Surrogate-model predictions

theta-Al2O3, first-neighbour pair formed by B at a site normally held by Al and a single Na interstitial by surrogate HSE06 (remark: shallow levels aren't counted) → thermodynamic charge transition level (+2/+1) from the valence band 0.11 eV
GeO2, interstitial Pd atoms with charge +4, rutile by surrogate HSE06 → migration barrier 1.96 eV
Hf0.5Zr0.5O2 in hafnia's polar orthorhombic form, with Hf and Zr in alternate (001) planes, Li_i defect next to one C atom in place of a host O atom by estimated HSE06 (remark: shallow levels aren't counted) → ε(+1/-1) above the valence band maximum 2.91 eV
diamond, Be at a site normally held by C as a nearest neighbour of F substituting for C by ML-predicted HSE06 (remark: shallow levels aren't counted) → transition level for 0/-1 relative to the VBM 2.12 eV
MgO (Fm-3m), complex of substitutional Sn on the Mg sublattice and a Ti atom occupying a Mg site by estimated HSE06 → binding energy (positive if they attract) (Sn_Mg(+2) + Ti_Mg(+2) → Sn_Mg–Ti_Mg(+4)) -1.73 eV
monoclinic Ga2O3, Mo_Ga-O_i complex by ML-HSE06 → energy gain upon Mo_Ga(+1) + O_i(-2) → Mo_Ga–O_i(-1) 1.85 eV
monoclinic HfO2 (P21/c), nearest-neighbour pair of one Sc atom in place of a host Hf atom and interstitial N by estimated HSE06 → neutral binding energy 2.57 eV
bulk 2H-MoS2, Fe on Mo's site next to N on S's site by ML-predicted HSE06 → binding energy at E_F = the valence band's top 0.08 eV
BN, Se(i) in the +1 charge state, hexagonal by ML-HSE06 → long-range migration barrier 0.32 eV
tetragonal SrTiO3, Re occupying one Sr site directly beside substitutional Si on the Ti site by surrogate HSE06 (remark: shallow levels aren't counted) → energy of the +4/+3 transition above the valence band top 1.3 eV
diamond cubic Si (Fd-3m), complex of substitutional Pt and a vanadium interstitial defect by ML-predicted DFT-HSE06 (remark: shallow levels aren't counted) → transition level ε(0/-) measured from the VBM 0.9 eV
wurtzite GaN (P63mc), lithium interstitial next to a lithium atom at an interstitial site by ML-estimated HSE06 → binding energy associated with Li_i(+1) + Li_i(+1) → Li_i–Li_i(+2) -0.29 eV
monoclinic ZrO2, interstitial Ni atom in charge state +3 by estimated r2SCAN → diffusion barrier 3.21 eV
zinc-blende GaP (F-43m), empty Ga lattice site immediately neighbouring substitutional S on the P site by ML-estimated HSE06 → binding energy (positive if they attract) (S_P(+1) + v_Ga(0) → S_P–v_Ga(+1)) 0.59 eV
cubic Y2O3, nearest-neighbor pair of interstitial iron and a Cl_i interstitial by estimated HSE06 (remark: shallow levels aren't counted) → +4/+3 ionization level above the VBM 0.73 eV
ZnSe (F-43m), carbon hopping via vacancies, zinc-blende, on Se's site, paired with a vacancy of Se, charge +2 by ML-predicted r2SCAN → migration barrier 1.68 eV